Machine-learning estimates for known or invented materials.

Within ML-GGA-PBEsol, the (111) surface of Hf3Ir (Pm-3n) is found to have a surface formation energy of 1.96 J m-2.
Within ML-r2SCAN+U+rVV10, the (010) surface of BaZn3O4 (Cmmm) is found to have a surface formation energy of 0.77 J m-2.
A (312)-oriented surface of Cr-In compound CrIn$_{2}$ (Ccce) was studied in ML-r²SCAN, where its surface formation energy equals 0.82 J m-2.
Within ML-r2SCAN+rVV10, the Ca$_{3}$Se$_{2}$S(103) surface (Immm) is found to have a surface formation energy of 0.58 J m-2.
The (131) surface of Ca3Co2Cu2AgO9 (C2/m) was studied in ML-r2SCAN+U, where its surface formation energy equals 1.06 J m-2.
Within ML-r²SCAN, the (11-22) surface of SrZrWO6 (P-31c) is found to have a surface formation energy of 0.78 J m-2.
Within ML-r²SCAN, the AlPSe$_{2}$S$_{2}$(11$\bar{2}$1) surface (P$\bar{3}$m1) is found to have a surface formation energy of 0.12 J m-2.
A (001)-oriented surface of Ti-Ta-Rh compound Ti$_{4}$TaRh (P4/nmm) was studied in ML-r²SCAN, where its surface formation energy equals 1.86 J m-2.
Within ML-r2SCAN+rVV10, the As$_{2}$Cl$_{4}$(101) surface (P2$_{1}$/c) is found to have a surface formation energy of 0.12 J m-2.
Within ML-r²SCAN, the (0001) surface of BaIn2Au2Sb2 (R-3m) is found to have a surface formation energy of 0.48 J m-2.
Within ML-r2SCAN+D4, the Ga$_{6}$VMgCa$_{3}$O$_{15}$(105) surface (Imm2) is found to have a surface formation energy of 1.22 J m-2.
Within ML-r²SCAN, a (10$\bar{1}$1)-oriented surface of Ni-Mg compound Ni$_{5}$Mg$_{3}$ (R$\bar{3}$m) is found to have a surface formation energy of 1.68 J m-2.
The (11-20) surface of WNb3Te8 (R3m) was studied in ML-r2SCAN+rVV10, where its surface formation energy equals 0.87 J m-2.
A (001)-oriented surface of Ti-Mo-In compound Ti$_{5}$MoIn$_{2}$ (I4/mmm) was studied in ML-r²SCAN, where its surface formation energy equals 1.59 J m-2.
A (110)-oriented surface of Mn-Ni-Pt compound MnNi$_{2}$Pt (Fm$\bar{3}$m) was studied in ML-r²SCAN, where its surface formation energy equals 2.07 J m-2.
Within ML-r²SCAN, a (110)-oriented surface of indium tin telluride In$_{2}$SnTe (I$\bar{4}$2d) is found to have a surface formation energy of 0.38 J m-2.